Estimated by a model fitted to DFT

ML-predicted r2SCAN+rVV10 run on P4₂/mnm Ti₂N(110) deposited on P6/mmm NbAu₂(10-10) finished: work of separation = 4.2 J/m²
ML-predicted r2SCAN+rVV10 run on I4/mcm CsN₃(100) deposited on R-3m CdCl₂(0001) finished: work of separation = 0.2 J/m²
ML-predicted r2SCAN+rVV10 run on P-3m1 Ti₂O(0001) deposited on P6₃/mmc NiSb(10-10) finished: work of separation = 3 J/m²
ML-predicted r2SCAN+rVV10 run on Rh(001) bonded to YTaO₄(010) (remark: this method failed a lab check: a work of adhesion's change between two substrates) finished: work of separation = 1.1 J/m²
ML-predicted r2SCAN+rVV10 run on Al(001) bonded to VN(110) (remark: this method has passed no lab check, and failed one on pairs that react) finished: work of separation = 2.7 J/m²
ML-predicted r2SCAN+rVV10 run on Pnnm CuSe₂(010) deposited on Pcca BiGaO₃(001) (remark: this method failed a lab check: work of separation) finished: work of separation = 0.5 J/m²
ML-predicted r2SCAN+rVV10 run on Cu₃Au(111) bonded to WB(110) (remark: this method has passed no lab check, and failed one on pairs that react) finished: work of separation = 2.9 J/m²
ML-predicted r2SCAN+rVV10 run on Pm-3m LaSn3(110) on P-62m SrP(10-10) (remark: this method failed a lab check: work of separation) finished: work of separation = 1.4 J/m²
ML-predicted r2SCAN+rVV10 run on Fm-3m Th(100) deposited on Cmcm BaCu₄S₃(021) (remark: this method failed a lab check: work of separation) finished: work of separation = 2.4 J/m²
ML-predicted r2SCAN+rVV10 run on I4/mcm Nb₅Si₃(100) deposited on P2₁/c TaON(100) (remark: this method failed a lab check: work of separation) finished: work of separation = 2.3 J/m²
ML-predicted r2SCAN+rVV10 run on P41212 Ti5Si4(101) on Pm-3m YbPd(110) finished: work of separation = 2.6 J/m²
ML-predicted r2SCAN+rVV10 run on Fm-3m NaCl(100) on Fm-3m K2O(111) finished: work of separation = 0.3 J/m²
ML-predicted r2SCAN+rVV10 run on Pm-3n Mo₃Ga(100) deposited on P4/mmm CoPt(001) finished: work of separation = 4.5 J/m²
ML-predicted r2SCAN+rVV10 run on Fm-3m Tl₂PtCl₆(110) deposited on Fm-3m CaF₂(110) finished: work of separation = 0.2 J/m²
ML-predicted r2SCAN+rVV10 run on Pm-3m VRh₃(110) deposited on F-43m AlSb(110) (remark: this method failed a lab check: work of separation) finished: work of separation = 2.9 J/m²
ML-predicted r2SCAN+rVV10 run on Ta(110) bonded to MoO₂(010) (remark: this method has passed no lab check, and failed one on pairs that react) finished: work of separation = 3.9 J/m²
ML-predicted r2SCAN+rVV10 run on C2/m Sr₂Ru₃O₁₀(100) deposited on Cmcm NbB(001) finished: work of separation = 3.2 J/m²
ML-predicted r2SCAN+rVV10 run on P6₃/mmc Os(10-10) deposited on I4₁/amd Mo₂N(100) finished: work of separation = 4.7 J/m²
ML-predicted r2SCAN+rVV10 run on La(001) bonded to C54-structured TiSi₂(111) (remark: this method has passed no lab check, and failed one on pairs that react) finished: work of separation = 2.6 J/m²
ML-predicted r2SCAN+rVV10 run on Pa-3 CuS₂(100) deposited on P4/mbm V₃B₂(100) finished: work of separation = 4.4 J/m²
ML-predicted r2SCAN+rVV10 run on R-3c NaNO3(10-11) on Pnma Sr2Sn(100) finished: work of separation = 0.9 J/m²
ML-predicted r2SCAN+rVV10 run on Pm-3m FeRh(110) deposited on I-42d CuAlS₂(110) (remark: this method failed a lab check: work of separation) finished: work of separation = 1.8 J/m²
ML-predicted r2SCAN+rVV10 run on Fm-3m Ca(100) on Pm-3m BaMoO3(100) finished: work of separation = 2.9 J/m²
ML-predicted r2SCAN+rVV10 run on Pm-3m Ti₃AlC(111) deposited on R-3 NiTiO₃(0001) (remark: this method failed a lab check: work of separation) finished: work of separation = 3 J/m²